Surrogate-model predictions

With surrogate r²SCAN+rVV10, we obtain for Im-3m W(100) on P212121 BeO2H2(001) (remark: this method failed a lab check: work of separation) a work of separation of 2.01 J/m².
Calculations on R-3m NaLuS2(10-14) on R-3m NaTmS2(10-14) with surrogate r²SCAN+rVV10 yield a work of separation of 1.34 J/m².
With surrogate r²SCAN+rVV10, we obtain for TbHg(100) on a TbMg(100) substrate a work of separation of 3.07 J/m².
Calculations on Au(111) on a Pd3B(001) substrate with surrogate r²SCAN+rVV10 yield a work of separation of 2.5 J/m².
With surrogate r²SCAN+rVV10, we obtain for RuAl(100) on a HoTl(110) substrate a work of separation of 4.07 J/m².
Calculations on Ir(111) on a Li2Se(111) substrate with surrogate r²SCAN+rVV10 (remark: this method failed a lab check: work of separation) yield a work of separation of 1.04 J/m².
Calculations on Mg(10-10) on a TbHg(111) substrate with surrogate r²SCAN+rVV10 yield a work of separation of 1.7 J/m².
With surrogate r²SCAN+rVV10, we obtain for Cu(110) on an Ag2SeO4(001) substrate (remark: this method failed a lab check: work of separation) a work of separation of 1.62 J/m².
With surrogate r²SCAN+rVV10, we obtain for Y2SiO5(10-1) on a BaNiF6(11-20) substrate a work of separation of 0.98 J/m².
With surrogate r²SCAN+rVV10, we obtain for Al(100) on an YAg(111) substrate a work of separation of 2.27 J/m².
Calculations on ScPd3(110) on an YScO3(100) substrate with surrogate r²SCAN+rVV10 (remark: this method failed a lab check: work of separation) yield a work of separation of 2.08 J/m².
Calculations on Ta(110) on MoO2(−101) (tugarinovite structure) with surrogate r²SCAN+rVV10 (remark: this method has passed no lab check, and failed one on pairs that react) yield a work of separation of 3.95 J/m².
Calculations on Fm-3m Pt(111) on P-3m1 NiTe2(0001) with surrogate r²SCAN+rVV10 yield a work of separation of 2.19 J/m².
Calculations on ThRh3(111) on an AgYTe2(001) substrate with surrogate r²SCAN+rVV10 (remark: this method failed a lab check: work of separation) yield a work of separation of 1.89 J/m².
Calculations on Ir2Si(001) on a BaWO4(001) substrate with surrogate r²SCAN+rVV10 (remark: this method failed a lab check: work of separation) yield a work of separation of 0.79 J/m².
With surrogate r²SCAN+rVV10, we obtain for ZrB12(100) on a TaB(010) substrate a work of separation of 4.86 J/m².